Machine-learning estimates for possibly hypothetical materials

Tl3GeO6 (space group Pbca); ML-r²SCAN; electrical resistivity at 300 K 55 uOhm cm
PuNiIr intermetallic (space group R-3m); ML-GGA-PBEsol; electrical resistivity at 300 K 89 uOhm cm
U5Pt3 intermetallic (space group P6_3/mcm); ML-r²SCAN; electrical resistivity at 300 K 150 uOhm cm
Ta3Ru intermetallic (space group Immm); ML-r²SCAN; electrical resistivity at 300 K 9.8 uOhm cm
zirconium boride (ZrB2) (space group P6/mmm); ML-GGA-PBEsol; electrical resistivity at 300 K 5.2 uOhm cm
Ca3ZnRh (space group I4/m); ML-r²SCAN; electrical resistivity at 300 K 26.6 uOhm cm
SrCaIrN (space group Pmmm); ML-r²SCAN; electrical resistivity at 300 K 8.3 uOhm cm
Ga3FeCuPt3 intermetallic (space group P3_112); ML-r²SCAN; electrical resistivity at 300 K 30.7 uOhm cm
Rb4BaBi10Pd4 intermetallic (space group P2/c); ML-GGA-PBEsol; electrical resistivity at 300 K 106 uOhm cm
Pr4NbZn2Ni2W3 (space group R-3m); ML-GGA-PBEsol; electrical resistivity at 300 K 93 uOhm cm
nickel phosphide (NiP2) (space group Pa-3); ML-r²SCAN; electrical resistivity at 300 K 25.3 uOhm cm
vanadium nickel boride (VNiB3) (space group Pmma); ML-r²SCAN; electrical resistivity at 300 K 22.7 uOhm cm